Machine-learning estimates, not calculations

{"compound": "polar orthorhombic HfO2", "system": "nearest-neighbour configuration of Zr at a site normally held by Hf and the Cr interstitial", "method": "ML-estimated HSE06", "energy lowering upon pairing, Zr_Hf(0) + Cr_i(-1) → Zr_Hf–Cr_i(-1) [eV]": 0.16}
{"compound": "SiGe, ordered as zinc blende (the real alloy is random)", "system": "Au atom occupying a Ge site next to the Ge vacancy", "method": "surrogate HSE06", "binding energy (positive if they attract) (Au_Ge(-1) + v_Ge(-1) → Au_Ge–v_Ge(-2)) [eV]": 1.08}
{"compound": "HfZrO4", "space_group": "Pc", "system": "complex of the Y_Zr substitutional defect and one Fe atom in an interstitial position at nearest-neighbour separation, an ordered alloy", "method": "ML-HSE06", "remark": "shallow levels aren't counted", "transition level above valence band (+2/+1) [eV]": 2.02}
{"compound": "α-quartz GeO2", "space_group": "P3121", "system": "Lu on Ge's site next to Ti on Ge's site", "method": "ML-HSE06", "binding energy (Fermi level at the host's own trapped hole's level) [eV]": 0.32}
{"compound": "Sc2O3", "system": "Pd_i^+2, bixbyite", "method": "surrogate HSE06", "migration barrier [eV]": 1.9}
{"compound": "wurtzite AlN", "system": "Zn at a site normally held by Al with Mn occupying one Al site as its nearest neighbour", "method": "ML-HSE06", "binding energy (positive if they attract) (Mn_Al(+1) + Zn_Al(-1) → Mn_Al–Zn_Al(0)) [eV]": 0.71}
{"compound": "fluorite-type NiSi2", "system": "Si-site Ga with an adjacent Si vacancy", "method": "estimated r2SCAN", "long-range migration barrier [eV]": 1.67}
{"compound": "zinc-blende InP", "system": "Be on In's site next to Sr on In's site", "method": "ML-estimated HSE06", "neutral complex dissociation energy [eV]": 0.83}
{"compound": "monoclinic ZrO2", "system": "hafnium substituting for zirconium paired with a copper interstitial", "method": "ML-estimated HSE06", "energy released by the reaction Hf_Zr(0) + Cu_i(+1) → Hf_Zr–Cu_i(+1) [eV]": 0.02}
{"compound": "cubic GaAs", "system": "extra, interstitial Be atom beside S in place of one As atom", "method": "ML-predicted HSE06", "reaction energy gain for S_As(+1) + Be_i(+2) → S_As–Be_i(+3) [eV]": -0.9}
{"compound": "bulk hexagonal BN", "system": "Sb_B substitutional defect and Be substituting for B side by side", "method": "ML-estimated HSE06", "binding energy associated with Be_B(-1) + Sb_B(+1) → Be_B–Sb_B(0) [eV]": 1.21}
{"compound": "wurtzite GaN", "system": "Mn at a Ga site beside La in place of one Ga atom", "method": "ML-predicted HSE06", "remark": "shallow levels aren't counted", "+2/+1 charge-state transition energy above the VBM [eV]": 0.39}
{"compound": "ZnO", "space_group": "P63mc", "system": "vacancy-mediated Zr diffusion, wurtzite, on Zn's site, paired with a vacancy of Zn, charge 0", "method": "ML-predicted r2SCAN", "migration enthalpy [eV]": 1.62}
{"compound": "α-Al2O3", "space_group": "R-3c", "system": "yttrium replacing an aluminum atom beside iodine at an oxygen site", "method": "surrogate HSE06", "remark": "shallow levels aren't counted", "E(+2/+1) − E_VBM [eV]": 0.91}
{"compound": "rutile TiO2", "system": "K substituting for Ti paired with W substituting for Ti", "method": "ML-estimated HSE06", "binding energy associated with K_Ti(-3) + W_Ti(+1) → K_Ti–W_Ti(-2) [eV]": 0.29}
{"compound": "wurtzite BeO", "system": "nitrogen on the oxygen site next to an interstitial vanadium atom", "method": "ML-estimated HSE06", "remark": "shallow levels aren't counted", "transition level above valence band (-2/-4) [eV]": 9.52}
{"compound": "InGaZnO4", "space_group": "P2/m", "system": "Ca_Zn-K_i complex, an ordered alloy", "method": "ML-estimated HSE06", "fixed-charge binding energy for Ca_Zn(0) + K_i(+1) → Ca_Zn–K_i(+1) [eV]": 0.09}
{"compound": "In2O3", "space_group": "Ia-3", "system": "interstitial N [-1], bixbyite", "method": "surrogate HSE06", "kinetic barrier to long-range diffusion [eV]": 1.89}
{"compound": "diamond cubic silicon", "system": "defect pair of a Pt substitutional and a vanadium interstitial", "method": "ML-predicted hybrid DFT (HSE06)", "remark": "shallow levels aren't counted", "transition level above valence band (+2/+1) [eV]": 0.04}
{"compound": "rock-salt MgO", "system": "As on Mg's site next to interstitial Be", "method": "estimated HSE06", "binding energy of the pair in charge state -1 [eV]": 2.23}
{"compound": "HfSiO4", "space_group": "I41/amd", "system": "-1 state of N in interstitial configuration, zircon-type", "method": "ML-estimated r2SCAN", "migration energy [eV]": 1.22}
{"compound": "Ga2O3", "space_group": "C2/m", "system": "Ga-site Nb with an adjacent Ga vacancy in the -1 charge state, β-phase", "method": "ML-HSE06", "migration barrier [eV]": 2.7}
{"compound": "2H-WS2", "space_group": "P63/mmc", "system": "selenium at a sulfur site beside a Br_S substitution", "method": "ML-HSE06", "E_B (neutral) [eV]": -0.06}
{"compound": "diamond", "system": "1NN complex of one Cl atom in place of a host C atom with one Ni atom in an interstitial position", "method": "estimated HSE06", "remark": "shallow levels aren't counted", "transition level above valence band (+1/0) [eV]": 3.3}
{"compound": "α-quartz SiO2", "system": "interstitial Cu next to interstitial N", "method": "ML-predicted HSE06", "defect-pair binding energy for Cu_i(-1) + N_i(-1) → Cu_i–N_i(-2) [eV]": -0.1}
{"compound": "4H-SiC", "system": "Mn(i) [+1]", "method": "ML-predicted HSE06", "long-range migration barrier [eV]": 3.37}
{"compound": "tetragonal SrTiO3", "space_group": "I4/mcm", "system": "Sn substituting for Sr beside a Ge_Ti substitution", "method": "surrogate HSE06", "binding energy (positive if they attract) (Fermi level at the conduction band's bottom) [eV]": -0.07}
{"compound": "zinc-blende AlAs", "system": "Au atom at an interstitial site, q = +1", "method": "ML-predicted r2SCAN", "migration barrier [eV]": 0.43}
{"compound": "InGaAs2", "space_group": "P-4m2", "system": "mobile interstitial Al with charge +1, ordered zinc-blende", "method": "estimated r2SCAN", "rate-limiting migration barrier [eV]": 0.95}
{"compound": "zinc-blende BAs", "system": "first-neighbour pair formed by the Cl-on-As substitution and a single S atom replacing As", "method": "ML-HSE06", "neutral complex dissociation energy [eV]": 0.6}
{"compound": "Cu2O", "space_group": "Pn-3m", "system": "complex of N at an interstitial site and interstitial Ni at nearest-neighbour separation", "method": "ML-predicted HSE06", "remark": "shallow levels aren't counted", "transition level above valence band (+1/0) [eV]": 0.95}
{"compound": "zinc-blende ZnSe", "system": "Mg on the Zn sublattice directly beside an interstitial H atom", "method": "estimated HSE06", "fixed-charge binding energy (q = -1) [eV]": 0.2}